Machine-learning estimates, not calculations

h-boron nitride in P6₃/mmc, pair made of the vanadium interstitial and O at the N position | ML-predicted HSE06 hybrid DFT (remark: shallow levels aren't counted) | (2+/3+) triple donor level above the valence band: 1.12 eV
rhombohedral LaAlO3, La vacancy beside P in place of one La atom | surrogate HSE06 (remark: shallow levels aren't counted) | thermodynamic charge transition level (-3/-5) from the valence band: 4.6 eV
4H-SiC, In on the C site beside substitutional Fe on the C sublattice | ML-estimated HSE06 (remark: shallow levels aren't counted) | transition level above valence band (+2/+1): 0.78 eV
wurtzite GaN in P63mc, Se on the N sublattice and a single F interstitial on neighbouring sites | surrogate HSE06 (remark: shallow levels aren't counted) | transition level above valence band (+2/0): 0.23 eV
rutile (TiO2), Cu_Ti-Zn_Ti pair | estimated HSE06 (remark: shallow levels aren't counted) | transition level for -4/-5 relative to the VBM: 2.03 eV
hexagonal La2O3, O on the La site beside Al on the La site | ML-estimated HSE06 (remark: shallow levels aren't counted) | (+1/-1) level measured from the valence band maximum: 2.69 eV
bixbyite In2O3 in Ia-3, O interstitial beside Na in place of one In atom | estimated HSE06 (remark: shallow levels aren't counted) | thermodynamic charge transition level (+1/0) from the valence band: 0.58 eV
C in Fd-3m, complex of Li at an interstitial site and one N atom in place of a host C atom at nearest-neighbour separation | estimated HSE06 (remark: shallow levels aren't counted) | position of the +2/+1 level above the VBM: 1.07 eV
cubic GaAs, Mn_Ga-N_i complex | ML-estimated HSE06 (remark: shallow levels aren't counted) | location of ε(0/-1) above the valence band edge: 0.48 eV
α-Al2O3, C in place of one O atom paired with a N interstitial | estimated HSE06 (remark: shallow levels aren't counted) | +5/+3 level, VBM-referenced: 1.05 eV
rock-salt MgO, substitutional N on the O site paired with Ag substituting for Mg at nearest-neighbour distance | ML-estimated HSE06 (remark: shallow levels aren't counted) | -1/-2 level relative to the VBM: 3.32 eV
wurtzite ZnO in P63mc, Fe at a Zn site next to an O_i interstitial | surrogate HSE06 (remark: shallow levels aren't counted) | E(+1/0) − E_VBM: 1.76 eV